Estimated by a model fitted to DFT

Compound	Functional	Remark	Work of separation [J/m²]
SiC2N4(110) [Pn-3m]/ZnS(110) [F-43m] interface	ML-predicted r²SCAN+rVV10	-	0.32
interface between Cd(0001) and TaSi2(10−11) (C40 structure)	ML-predicted r²SCAN+rVV10	this method has passed no lab check, and failed one on pairs that react	1.58
MgTe(10-10) [P6_3mc]/BaSi2O5(100) [Pnma] interface	ML-predicted r²SCAN+rVV10	-	0.78
YCu5(10-10) [P6/mmm]/ScRh3(111) [Pm-3m] interface	ML-predicted r²SCAN+rVV10	-	3.52
Pt3Si(11-1) [C2/m]/SrMg2Sb2(0001) [P-3m1] interface	ML-predicted r²SCAN+rVV10	this method failed a lab check: work of separation	1.86
P6/mmm ScB2(10-11) on Fd-3m TiW(100) [bcc (100)]	ML-predicted r²SCAN+rVV10	-	3.7
Pm-3m SrHg(111) on Fm-3m Ag(111)	ML-predicted r²SCAN+rVV10	-	1.54
ZrGe(110) [Pnma]/FePd(001) [P4/mmm] interface	ML-predicted r²SCAN+rVV10	-	3.28
Ta2Ni(101) [I4/mcm]/MoC(11-20) [P-6m2] interface	ML-predicted r²SCAN+rVV10	-	5.14
TaTe4(110) [P4/mcc]/KBr(110) [Fm-3m] interface	ML-predicted r²SCAN+rVV10	this method failed a lab check: work of separation	0.21
I4/m Ti5Te4(100) on R-3c NdAlO3(11-20)	ML-predicted r²SCAN+rVV10	this method failed a lab check: work of separation	0.69
PbZrO3(100) [Pbam]/NdS2(100) [P2_1/c] interface	ML-predicted r²SCAN+rVV10	-	0.88
Pt2Si(101) [I4/mmm]/RbLuSe2(11-20) [R-3m] interface	ML-predicted r²SCAN+rVV10	this method failed a lab check: work of separation	1.12
CuTe(001) [Pmmn]/SrCaSi(001) [Pnma] interface	ML-predicted r²SCAN+rVV10	this method failed a lab check: work of separation	1.08
Nb3Au(110) [Pm-3n]/Ir2Si(100) [Pnma] interface	ML-predicted r²SCAN+rVV10	-	5.65
Cmcm YGe3(010) on Cmcm Pd3Te2(010)	ML-predicted r²SCAN+rVV10	-	3.04
Pnnm RuAs2(001) on P63/mmc MoTe2(0001)	ML-predicted r²SCAN+rVV10	-	0.88
Fd-3m MgCu2(100) on P-62m Pt2Ge(10-10)	ML-predicted r²SCAN+rVV10	-	3.25
P63/mmc Ti3AlC2(0001) on R-3c Al2O3(11-23)	ML-predicted r²SCAN+rVV10	this method failed a lab check: work of separation	2.61
WB2(0001) [P6_3/mmc]/ZrAl3(001) [I4/mmm] interface	ML-predicted r²SCAN+rVV10	-	4.56
ScGe(001) [Cmcm]/BaSiN2(010) [Cmce] interface	ML-predicted r²SCAN+rVV10	this method failed a lab check: work of separation	0.61
CsAu(110) [Pm-3m]/Sr2SnS4(100) [Ama2] interface	ML-predicted r²SCAN+rVV10	-	0.61
TaNi2(001) [I4/mmm]/PtSe2(0001) [P-3m1] interface	ML-predicted r²SCAN+rVV10	-	1.9
HfZrO4(001) [P-1] [baddeleyite (001)]/SnO(001) [P4/nmm] interface	ML-predicted r²SCAN+rVV10	-	0.78
Li3Sb(100) [Fm-3m]/LaOF(001) [P4/nmm] interface	ML-predicted r²SCAN+rVV10	-	1.07
SrSn(001) [Cmcm]/MgAu(110) [Pm-3m] interface	ML-predicted r²SCAN+rVV10	-	1.28
Hf3Al3C5(0001) [P6_3/mmc]/InGaO3(0001) [P6_3/mmc] interface	ML-predicted r²SCAN+rVV10	this method failed a lab check: work of separation	2.78
LiH(100) [Fm-3m]/Tl2PtCl6(111) [Fm-3m] interface	ML-predicted r²SCAN+rVV10	-	0.49
interface between Co(0001) and BaSO4(100) (baryte structure)	ML-predicted r²SCAN+rVV10	this method failed a lab check: a work of adhesion's change between two substrates	0.52
P-3m1 PdTe2(0001) on Im-3m W(111)	ML-predicted r²SCAN+rVV10	-	2.63
Fm-3m Na2S(111) on P4mm BaTiO3(210)	ML-predicted r²SCAN+rVV10	-	0.9
HfN(100) [Fm-3m]/Cu(110) [Fm-3m] interface	ML-predicted r²SCAN+rVV10	-	2.34